ML estimates:

Compound	Functional	Remark	Schottky barrier Φn [eV]
Ir2Si on Ga2AsP(001)	ML-r2SCAN with HSE06 band edges	this method failed a lab check	1.08
Ga2AsP(001)–VIr interface	ML-r2SCAN with HSE06 band edges	this method failed a lab check	0.97
silicon(111)–CaAg interface	ML-r2SCAN with HSE06 band edges	this method failed a lab check	0.43
LuB2 on GaN(0001)	ML-r2SCAN with HSE06 band edges	this method failed a lab check	0.94
NbCo2 on Si(111), with segregated Ge	ML-r2SCAN with HSE06 band edges	this method failed a lab check	0.49
SiGe(110)–tantalum trialuminide interface	ML-r2SCAN with HSE06 band edges	this method failed a lab check	0.61
gallium arsenide (100)–YGa2 interface	ML-r2SCAN with HSE06 band edges	this method failed a lab check	0.40
gallium phosphide (110)–Ta3B4 interface	ML-r2SCAN with HSE06 band edges	this method failed a lab check	1.11
ErPt2 on O-terminated diamond(001)	ML-r2SCAN with HSE06 band edges	this method failed a lab check; 4f levels left out	4.09
Zn on diamond(001)	ML-r2SCAN with HSE06 band edges	this method failed a lab check	4.66
Mg2Cu on Ge(110)	ML-r2SCAN with HSE06 band edges	this method failed a lab check	0.58
zinc oxide (10-10)–Nb4N5 interface	ML-r2SCAN with HSE06 band edges	this method failed a lab check	-0.07
silicon(100)–Au2Ga interface, with Al segregation	ML-r2SCAN with HSE06 band edges	this method failed a lab check	0.67
silicon(110)–dicopper antimonide interface, with C segregation	ML-r2SCAN with HSE06 band edges	this method failed a lab check	0.55
silicon(100)–HfSn interface	ML-r2SCAN with HSE06 band edges	this method failed a lab check	0.29
aluminum nitride (0001)–Ti3Cu4 interface	ML-r2SCAN with HSE06 band edges	this method failed a lab check	2.81
germanium(111)–vanadium diantimonide interface	ML-r2SCAN with HSE06 band edges	this method failed a lab check	0.67
gallium antimonide (100)–ScZn interface	ML-r2SCAN with HSE06 band edges	this method failed a lab check	0.21
silicon(111)–Zr2Ag interface	ML-r2SCAN with HSE06 band edges	this method failed a lab check	0.27
gallium phosphide (100)–NbIr3 interface	ML-r2SCAN with HSE06 band edges	this method failed a lab check	1.05
PtSn on AlN(0001)	ML-r2SCAN with HSE06 band edges	this method failed a lab check	2.92
germanium(110)–scandium phosphide interface	ML-r2SCAN with HSE06 band edges	this method failed a lab check	0.48
SiGe(100)–titanium diantimonide interface	ML-r2SCAN with HSE06 band edges	this method failed a lab check	0.62
gallium nitride (000-1)–rhodium monotelluride interface	ML-r2SCAN with HSE06 band edges	this method failed a lab check	1.90